Surrogate-model predictions

molybdenite (molybdenum(IV) sulfide) [P63/mmc, no. 194], nearest-neighbor Ga(S)–Cl(S) pair
functional: estimated HSE
binding energy of the complex (Cl(S)⁺ + Ga(S)⁰ ⇌ (Cl(S)-Ga(S))⁺, positive = bound): 0.24 eV

InGaZnO4 [P2/m], S on O's site next to a vacancy of Zn, an ordered alloy
functional: surrogate HSE
binding energy of the complex (S(O)⁰ + V(Zn)⁰ ⇌ (S(O)-V(Zn))⁰, positive = bound): 2.92 eV

B4 zinc(II) oxide, nearest-neighbor S(O)–C(Zn) pair
functional: ML-predicted HSE
binding energy of the complex (E_F at the CBM, positive = bound): 1.13 eV

bixbyite In2O3 [Ia-3], Ca on In's site next to S on O's site
functional: ML-predicted HSE
binding energy of the complex (Ca(In)⁻ + S(O)²⁺ ⇌ (Ca(In)-S(O))⁺, positive = bound): 1.18 eV

zinc-blende gallium(III) arsenide, nearest-neighbor Co(i)–Ga(As) pair
functional: ML-estimated HSE
binding energy of the complex (neutral defects, positive = bound): 1.69 eV

rhombohedral LaAlO3 [R-3c], Br on O's site next to Sr on Al's site
functional: ML-HSE
binding energy of the complex (E_F at the VBM, positive = bound): 0.47 eV

cuprite dicopper oxide, nearest-neighbor V(O)–Ag(Cu) pair
functional: estimated HSE
binding energy of the complex (Ag(Cu)⁺ + V(O)⁰ ⇌ (Ag(Cu)-V(O))⁺, positive = bound): 0.58 eV

hexagonal gallium(III) nitride, nearest-neighbor Be(i)–Ge(Ga) pair
functional: surrogate HSE
binding energy of the complex (Ge(Ga)⁺ + Be(i)²⁺ + 2 e⁻ ⇌ (Ge(Ga)-Be(i))⁺, positive = bound): 0 eV

alpha-aluminium oxide, nearest-neighbor Ta(Al)–La(Al) pair
functional: ML-HSE
binding energy of the complex (La(Al)⁰ + Ta(Al)⁰ ⇌ (La(Al)-Ta(Al))⁰, positive = bound): 0.47 eV

sinoite (disilicon dinitride oxide), nearest-neighbor V(N)–Y(Si) pair
functional: ML-HSE
binding energy of the complex (Y(Si)⁻ + V(N)⁻ ⇌ (Y(Si)-V(N))²⁻, positive = bound): 0.59 eV

beta-gallia [C2/m, no. 12], nearest-neighbor Li(Ga)–Cl(O) pair
functional: ML-estimated HSE
binding energy of the complex (Cl(O)⁺ + Li(Ga)⁻ ⇌ (Cl(O)-Li(Ga))⁰, positive = bound): 1.39 eV

cubic boron monoarsenide [F-43m, no. 216], nearest-neighbor Cu(i)–Cd(B) pair
functional: ML-predicted HSE
binding energy of the complex (Cd(B)⁻ + Cu(i)⁺ ⇌ (Cd(B)-Cu(i))⁰, positive = bound): 0.86 eV

c-elemental silicon, nearest-neighbor F(i)–Ag(Si) pair
functional: ML-predicted HSE
binding energy of the complex (Ag(Si)⁻ + F(i)⁺ ⇌ (Ag(Si)-F(i))⁰, positive = bound): 1.11 eV

alpha-SnO [P4/nmm], Nb on Sn's site next to Sr on Sn's site
functional: surrogate HSE
binding energy of the complex (Nb(Sn)⁺ + Sr(Sn)⁰ ⇌ (Nb(Sn)-Sr(Sn))⁺, positive = bound): 0.04 eV

cubic scandium(III) oxide, nearest-neighbor Fe(i)–Ba(Sc) pair
functional: surrogate HSE
binding energy of the complex (Ba(Sc)⁻ + Fe(i)⁺ ⇌ (Ba(Sc)-Fe(i))⁰, positive = bound): 0.47 eV

h-boron nitride [P63/mmc, no. 194], nearest-neighbor Na(i)–B(N) pair
functional: ML-predicted HSE
binding energy of the complex (B(N)²⁻ + Na(i)⁺ ⇌ (B(N)-Na(i))⁻, positive = bound): 3.21 eV

monoclinic zirconium oxide [P21/c, no. 14], nearest-neighbor Ge(Zr)–Ag(Zr) pair
functional: surrogate HSE
binding energy of the complex (Ag(Zr)²⁻ + Ge(Zr)⁰ ⇌ (Ag(Zr)-Ge(Zr))²⁻, positive = bound): 0.58 eV

tetragonal rutile stannic oxide, nearest-neighbor Be(Sn)–Al(Sn) pair
functional: estimated HSE
binding energy of the complex (Al(Sn)⁰ + Be(Sn)⁰ ⇌ (Al(Sn)-Be(Sn))⁰, positive = bound): 1.06 eV

2H-aluminium nitride, nearest-neighbor C(i)–V(Al) pair
functional: surrogate HSE
binding energy of the complex (E_F at the VBM, positive = bound): 3.44 eV

4H-carborundum, nearest-neighbor Pt(Si)–As(Si) pair
functional: estimated HSE
binding energy of the complex (E_F at the CBM, positive = bound): 1.15 eV

α-quartz germanium oxide [P3121, no. 152], nearest-neighbor S(O)–Al(Ge) pair
functional: surrogate HSE
binding energy of the complex (E_F at the CBM, positive = bound): 0 eV

diamond (carbon), nearest-neighbor Mn(i)–O(C) pair
functional: surrogate HSE
binding energy of the complex (neutral defects, positive = bound): 5.4 eV

zinc-blende ZnSe [F-43m, no. 216], nearest-neighbor Li(i)–F(Se) pair
functional: ML-estimated HSE
binding energy of the complex (F(Se)⁺ + Li(i)⁺ ⇌ (F(Se)-Li(i))²⁺, positive = bound): -0.18 eV

hafnium zirconate (HfZrO4) [Pc, no. 7], nearest-neighbor Y(Hf)–As(O) pair, chemically ordered alloy
functional: estimated HSE
binding energy of the complex (As(O)⁵⁺ + Y(Hf)⁻ ⇌ (As(O)-Y(Hf))⁴⁺, positive = bound): 1.06 eV